According to ML-HSE06 on a learned potential's paths, vacancy-mediated Ra self-diffusion in Ra₃SiO₅ (space group I4/mcm) (ion charge: 2, path: the easiest) has a migration energy of 1.17 eV.
According to ML-r2SCAN+rVV10, a-Ge₂₈Sb₄₁Se₁₅Te₁₆ (remark: a learned potential made the glass) has a Young's modulus E of 31.5 GPa.